Estimates, from a fitted model

Columns: ML-estimated highest optical mode frequency [cm⁻¹]; ML-estimated formation enthalpy [eV/atom]; ML-estimated Debye temperature θ_D [K]; ML-estimated melting point [K]; ML-estimated bulk modulus [GPa]
BaCu0.05Ni0.95O3 is 658, -1.91, 303, 1558, 91
Hf4SrScN7 is 747, -1.84, 470, 2594, 193
Fe2.57Ti0.43O4 is 695, -1.93, 518, 1658, 173
MgAs2H2O7 is 2035, -1.67, 442, 891, 57
FeInN2 is 668, -0.13, 403, 1590, 145
Zn2ReO4 is 772, -1.67, 358, 1504, 122
AlEuHSi is 959, -0.53, 339, 1185, 47.3
BaZr0.96Sn0.04O3 is 614, -3.66, 538, 2814, 155
NaBr0.8Cl0.2 is 168, -1.92, 232, 997, 21.6
Sr2CaNbO6 is 769, -3.22, 455, 2541, 124
I4/mcm KBrCl4 is 377, -0.81, 148, 361, 10.7
Sr2Cu(MnO3)3 is 702, -2.20, 454, 1595, 121
As9Cd2Rb3 is 263, -0.33, 178, 931, 24.8
Sr3Al2Fe3Si4B18 is 934, -0.38, 745, 1935, 149
cubic CaCu6 (Pm-3m, No. 221) is 267, -0.08, 329, 1196, 97
GeAgNO is 918, -0.56, 302, 1208, 71